# Properties predicted by machine learning (not simulated directly)

orthorhombic Ra3SmNb2CrP4O21 (Fdd2), at T = 300 K; ML-DFT (r2SCAN); kL (no isotope scattering) 1.3 W/(m K)
trigonal CuBeGaSe3 (P312), at T = 300 K; ML-r2SCAN+rVV10; kL (no isotope scattering) 8 W/(m K)
triclinic Y6CrO12 (P-1), temperature: 300; ML-DFT (r2SCAN); Tr(κL)/3 of the isotopically pure material at 300 K (BTE, r2SCAN functional) 2.7 W/(m K)
monoclinic CsAcSnS3 (P2_1/m), at T = 300 K; ML-r2SCAN+rVV10; kL (no isotope scattering) 1.2 W/(m K)
orthorhombic BaY2MgO5 (Immm), at T = 300 K; ML-DFT (r2SCAN); kL (no isotope scattering) 4 W/(m K)
rhombohedral Ca2OCl2 (R-3m); ML-r2SCAN+rVV10; Tr(κL)/3 of the isotopically pure material at 300 K (BTE, r2SCAN functional) 7 W/(m K)
orthorhombic Ba2Ga2Se5 (Pbca); ML-r2SCAN+rVV10; Tr(κL)/3 of the isotopically pure material at 300 K (BTE, r2SCAN functional) 0.9 W/(m K)
cubic ZnIn2Se4 (zinc indium selenide) (Fd-3m), at T = 300 K; ML-r2SCAN+rVV10; kL (no isotope scattering) 4 W/(m K)
orthorhombic Ba2SrAs4 (Fdd2); ML-DFT (r2SCAN); Tr(κL)/3 of the isotopically pure material at 300 K (BTE, r2SCAN functional) 1.1 W/(m K)
Y4Te2SeO4 (C2/m), at 300 K; ML-r2SCAN+rVV10; kL (no isotope scattering) 5 W/(m K)
triclinic C10H18CuN6S2 (P-1), temperature: 300; ML-r2SCAN+rVV10; Tr(κL)/3 of the isotopically pure material at 300 K (BTE, r2SCAN functional) 1.3 W/(m K)
orthorhombic AgYTiS4 (Imma), at T = 300 K; ML-DFT (r2SCAN); kL (no isotope scattering) 1.5 W/(m K)
triclinic Na2SrFeGeSe6 (P-1); ML-r2SCAN+rVV10; Tr(κL)/3 of the isotopically pure material at 300 K (BTE, r2SCAN functional) 0.6 W/(m K)
monoclinic LiHCO3 (lithium bicarbonate) (P2_1/c), at T = 300 K; ML-DFT (r2SCAN); kL (no isotope scattering) 2.9 W/(m K)
Pb2Ge4O9F2 (C2/m), at 300 K; ML-DFT (r2SCAN); kL (no isotope scattering) 1.5 W/(m K)
orthorhombic CsAgGeSe3 (P222_1); ML-DFT (r2SCAN); Tr(κL)/3 of the isotopically pure material at 300 K (BTE, r2SCAN functional) 0.4 W/(m K)
InCrCl6 (C2), at 300 K; ML-r2SCAN+U+rVV10; kL (no isotope scattering) 3.1 W/(m K)
C8H14Cl2N2O2Pd (P-1), at 300 K; ML-DFT (r2SCAN); kL (no isotope scattering) 1.4 W/(m K)
monoclinic ZnTiO3 (zinc metatitanate) (C2/c), at T = 300 K; ML-DFT (r2SCAN); kL (no isotope scattering) 4 W/(m K)
trigonal BaNa4SrO4 (P-3m1); ML-DFT (r2SCAN); Tr(κL)/3 of the isotopically pure material at 300 K (BTE, r2SCAN functional) 3.0 W/(m K)
monoclinic ordered SiTe0.0625S1.9375 (C2), at T = 300 K; ML-DFT (r2SCAN); kL (no isotope scattering) 2.8 W/(m K)
monoclinic MgBeSe2 (Cm), at T = 300 K; ML-r2SCAN+rVV10; kL (no isotope scattering) 20 W/(m K)
orthorhombic Ga2Te5 (digallium pentatelluride) (Cmc2_1), at T = 300 K; ML-r2SCAN+rVV10; kL (no isotope scattering) 2.6 W/(m K)
orthorhombic CuPtBr6 (I222), at T = 300 K; ML-DFT (r2SCAN); kL (no isotope scattering) 0.9 W/(m K)